Estimated by a model fitted to DFT

NiAl(110) [Pm-3m]/RuB2(100) [Pmmn]
functional: estimated r2SCAN+rVV10
work of separation: 3.7 J/m²

Zr3Si(110) [P42/n]/Nb3Sn(100) [Pm-3n]
functional: estimated r2SCAN+rVV10
work of separation: 3.8 J/m²

Pm-3m CuAu3(111) on Fm-3m Ir(110)
functional: estimated r2SCAN+rVV10
work of separation: 3.5 J/m²

MgH2(110) [P42/mnm]/Ta2O5(110) [C2/c]
functional: estimated r2SCAN+rVV10
work of separation: 0.8 J/m²

P63/mmc Re(0001) on Im-3m Li(111)
functional: estimated r2SCAN+rVV10
work of separation: 2.5 J/m²

ZnGeP2(101) [I-42d]/CuGaS2(101) [I-42d]
functional: estimated r2SCAN+rVV10
work of separation: 1.1 J/m²

Cmcm TaB(010) on P63/mmc Zn(0001)
functional: estimated r2SCAN+rVV10
work of separation: 3.6 J/m²

TiSb2(112) [I4/mcm]/NbRu(110) [P4/mmm]
functional: estimated r2SCAN+rVV10
work of separation: 3 J/m²